ML estimates for materials that may not exist (not simulated directly)

MgSnSbAs in Cc, Cu on Sn's site
functional: ML-DD-RSH-CAM
remark: further charges may be stable
(0/−) level relative to the valence band maximum: 0.16 eV

Ba2 Ge1 S10 Sb4 in P4₂/mbc, aluminum substitutional on germanium
functional: ML-HSE06
remark: further charges may be stable
(0/−) level relative to the valence band maximum: 0.05 eV

SrSm3Sc5Ge5O23 in P-3, Zr on Sc's site
functional: ML-HSE06
remark: further charges may be stable; 4f levels left out
(0/−) level relative to the valence band maximum: 5.20 eV

B1 Ba3 O3 P1 in P6₃/mmc, beryllium substitutional on boron
functional: ML-HSE06
remark: further charges may be stable
(0/−) level relative to the valence band maximum: 0.04 eV

Ga1 In5 Lu6 O18 in Cm, nitrogen substitutional on oxygen
functional: ML-DD-RSH-CAM
remark: further charges may be stable
(0/−) level relative to the valence band maximum: 2.95 eV

Sr1 Te3 in P4̄2₁m, arsenic substitutional on tellurium
functional: ML-r2SCAN+rVV10 with HSE06 band edges
remark: further charges may be stable
(0/−) level relative to the valence band maximum: 0.48 eV

O4 Ta1 Y1 in C2/c, lithium substitutional on yttrium
functional: ML-r2SCAN with HSE06 band edges
remark: further charges may be stable
(0/−) level relative to the valence band maximum: 1.09 eV

Ag1 Al1 O2 in R3̄m, nitrogen substitutional on oxygen
functional: ML-HSE06
remark: further charges may be stable
(0/−) level relative to the valence band maximum: 0.97 eV

Cs2 Mg1 Rb2 Te9 Ti4 in R3m, magnesium-on-tellurium antisite defect
functional: ML-HSE06
remark: further charges may be stable
(0/−) level relative to the valence band maximum: 1.18 eV

Ba3 Ge1 O24 P6 Sn2 in P1, rubidium substitutional on barium
functional: ML-DD-RSH-CAM
remark: further charges may be stable
(0/−) level relative to the valence band maximum: 2.52 eV

Hf2 S6 Te1 in C2/m, scandium substitutional on hafnium
functional: ML-r2SCAN+rVV10 with HSE06 band edges
remark: further charges may be stable
(0/−) level relative to the valence band maximum: 0.02 eV

Cd1 Mg2 Pb1 S2 Se2 in C2/m, vanadium substitutional on magnesium
functional: ML-HSE06
remark: further charges may be stable
(0/−) level relative to the valence band maximum: 1.66 eV

C2 Ga2 Zn1 in P3̄m1, zinc-site vacancy
functional: ML-HSE06
remark: further charges may be stable
(0/−) level relative to the valence band maximum: 0.11 eV

Al2 S3 Se9 Zn3 in P2₁, selenium-on-aluminum antisite defect
functional: ML-r2SCAN+rVV10 with HSE06 band edges
remark: further charges may be stable
(0/−) level relative to the valence band maximum: 0.97 eV

luzonite-type In₀.₂₅Ga₀.₇₅As, indium-site vacancy
functional: ML-r2SCAN with HSE06 band edges
remark: further charges may be stable
(0/−) level relative to the valence band maximum: 0.38 eV

KLiTcF6 in P-31c, Li on F's site
functional: ML-r2SCAN with HSE06 band edges
remark: further charges may be stable
(0/−) level relative to the valence band maximum: 4.16 eV